# Properties predicted by machine learning for materials that may not exist (not first-principles results)

When RbTaW₆S₁₄ (space group P6̄, no. 174) is calculated with ML-r²SCAN+rVV10, the ΔH_f is -1.0 eV atom⁻¹.

When LaPdGa2 (space group Cmcm) is calculated with ML-r²SCAN (remark: without LO-TO splitting), the highest optical phonon frequency at Γ is 198 cm⁻¹.

When RbCoIrS₃ (space group P2₁/m, no. 11) is calculated with ML-r²SCANh, the predicted band-gap energy is 1.7 eV.

When AlAsSe₃ (space group P2₁, no. 4) is calculated with ML-r²SCAN and r²SCAN+rVV10, the static dielectric constant is 9.

When HfTi₃C₄ (space group Pm3̄m, no. 221) is calculated with ML-r²SCAN, the average linear thermal expansion coefficient at room temperature is 6 ×10⁻⁶ K⁻¹.

We ran ML-r²SCAN+rVV10 with HSE06 band edges on a Br atom occupying a Se lattice site in K₂GeSe₃ (space group P1̄, no. 2) (remark: further charges may be stable) and found that its (0/-) level relative to the valence band maximum is 1.7 eV.

We ran ML-r²SCAN+rVV10 on a-Se₂₇Si₂₈Te₄₅ (remark: a learned potential made the glass) and found that its Young's modulus is 14 GPa.

When Zn₂HfO₄ (space group Pbca, no. 61) is calculated with ML-r²SCAN, the hole effective mass m_h* is 2.8 m₀.

When the Cu interstitial in MgCdSi₂P₄ (space group I4̄, no. 82) (at the chemical potential limit most favorable to the defect) is calculated with ML-r²SCAN with HSE06 band edges (remark: further charges may be stable), the defect formation energy E^f for a mid-gap Fermi level is 1.1 eV.

We ran ML-r²SCAN+rVV10 on C10H12Br2CuN4O2 (space group P-1) and found that its electron effective mass is 20 m₀.

We ran ML-HSE on a N atom occupying a Se lattice site in Cu₂B₂SeS₃ (space group C2, no. 5) (remark: further charges may be stable) and found that its (0/-) level relative to the valence band maximum is 0.1 eV.

When Cs₃ScSb₂ (space group Ibam, no. 72) is calculated with ML-r²SCAN+rVV10, the predicted band-gap energy is 1.0 eV.

When RhB₄ (space group P2₁/c, no. 14) is calculated with ML-DFT-LDA, the ΔH_f is -0.2 eV atom⁻¹.

We ran ML-r²SCAN on KZn₂(BO₃)Cl₂ (space group R32, no. 155) (T = 300 K) and found that its κ_L (isotopically pure) is 1.1 W m⁻¹ K⁻¹.

We ran ML-r²SCAN+U on NiTi₁₁O₂₄ (space group Pmma, no. 51) and found that its predicted band-gap energy is 0.7 eV.

When a-Ge₂₉S₃₃Sb₂₀Se₁₈ is calculated with ML-r²SCAN with HSE06's shift (remark: a learned potential made the glass; this method failed a lab check), the predicted Tauc bandgap E_g is 1.0 eV.

When the (102) surface of InAlP2 (space group I-42d) is calculated with ML-r²SCAN, the surface energy is 0.9 J/m^2.

We ran ML-r²SCAN+rVV10 on Cu(001) on a HfC(110) substrate (remark: this method failed a lab check) and found that its work of separation is 3.7 J/m^2.

We ran ML-r²SCAN+rVV10 on an Ibam SiSe₂(010)/P6₃/mmc Lu(101̄0) stack (remark: this method failed a lab check) and found that its work of separation is 2.2 J/m^2.

When the (001) surface of KBe₄As₃ (space group P4/mmm, no. 123) is calculated with ML-r²SCAN, the ionization potential (IP) is 1.4 eV.

We ran ML-r²SCAN with HSE06's shift on a-Hf₀.₈₇Nb₀.₁₃OxNy (N/(N+O) = 0.19) (remark: a learned potential made the glass; this method failed a lab check) and found that its predicted Tauc bandgap E_g is 3.6 eV.

We ran ML-r²SCAN+rVV10 on Mg2Co2Cu3Sn3Sb5Te5 (space group I4/mmm) and found that its ΔH_f is -0.2 eV atom⁻¹.

We ran ML-r²SCAN on Ca₂SnS₄ (space group Pbam, no. 55) (remark: without LO-TO splitting) and found that its highest optical phonon frequency at Γ is 325 cm⁻¹.

We ran ML-r²SCAN+rVV10 on KNaPu₂Br₇Cl (space group P1, no. 1) and found that its hole effective mass m_h* is 35 m₀.